Predictions of a model fitted to DFT for possibly hypothetical materials (not calculations):

crystal  space group  method  result
KGaC7As2  C2/m  ML-r²SCAN+rVV10  DOS at E_F 0.103 per eV per atom
ZrNiSi3  Cmmm  ML-r2SCAN  Fermi-level density of states 0.198 per eV per atom
Cs₃Ba₂PaS₆ (cesium barium protactinium sulfide)  C2/m, #12  ML-r²SCAN+rVV10  density of states effective mass for electrons 19.1 m₀
Lu₂LiAs₂H₅O₁₁  C2/m, #12  ML-r²SCAN + SOC  valence-band spin-splitting energy 0.00 meV
CsAg₃S₂ (cesium silver sulfide)  C2/m, #12  ML-r2SCAN  speed of longitudinal sound waves 2.98 km s⁻¹
Li₃Na₂S₂Cl  R-3m, #166  ML-r²SCAN+rVV10  ρ_calc 1.98 g cm⁻³
La₄Pd₂Zn₃ intermetallic  P2/m, #10  ML-r2SCAN  second-order elastic constant C11 78 GPa
Ta₃Ru₂Pt intermetallic  Cmmm, #65  ML-r2SCAN  average acoustic velocity 2.56 km s⁻¹
Ga₆SnBi₂ intermetallic  Amm2, #38  ML-r²SCAN+rVV10  average interband contribution to Im(ε) in the 800–2500 nm range 87.0
Sc3TiB2Sb2  P2  ML-r2SCAN  interband imaginary permittivity ε″ at 1 eV 23.1
Co₄Cu intermetallic  I4/m, #87  ML-r2SCAN  ferromagnetic stabilization energy relative to the lowest competing magnetic order 121 meV per magnetic atom
RaFe2(P2O7)2  P-1  ML-r²SCAN+U  estimated derivative of the smallest direct gap with respect to ln V -2.45 eV
Rb₂KVBr₆ (rubidium potassium vanadium bromide)  Fm-3m, #225  ML-r²SCAN+U+rVV10  valence-band separation E_v1 − E_v2 within the VBM spin channel 0.005 eV
Hf4V5NiGe2Rh6  P63/mmc  ML-r2SCAN  bulk/shear modulus ratio 2.47
BaHfV2MoO11  Cc  ML-r2SCAN  ρ_calc 4.48 g cm⁻³
CaRb₂P₄O₁₂  I-4, #82  ML-r2SCAN  normal-incidence reflectance below the band gap 0.0454